Values estimated by a neural network.

ML-r²SCAN gives monoclinic TaZn₃NiAg₃W₄ (space group C2/m) a plasma frequency of 3.9 eV. ML-r2SCAN+rVV10 predicts that orthorhombic Rb₂AgAu₂ (space group Immm) has a predicted band gap of 0.0 eV. ML-r²SCAN predicts that the neutral Se vacancy (V(Se)) in monoclinic La₅Se₆ (space group C2/m) (Se-rich limit) has a formation energy of 4.9 eV. ML-r2SCAN with HSE06 band edges predicts that Li on Sr's site in SrSiO3 (space group Pm-3m) (remark: further charges may be stable) has a transition level above valence band (0/-1) of 0.6 eV. ML-r²SCAN predicts that Sb3Ir on amorphous ZrO2 with 7 O/nm² between them (remark: a learned potential made the glass; this method failed a lab check) has an effective work function of 5.1 eV. ML-r²SCAN predicts that tetragonal lithium calcium germanate (space group I4̄2m) has a hole mass of 2.6 m_e. ML-r²SCAN gives LaMg6Ga2 (space group P4/mmm) a shear modulus of 32 GPa. ML-r²SCAN gives cubic Sr₃Mg₄Sb₅Rh₄ (space group F4̄3m) a shear modulus of 37 GPa.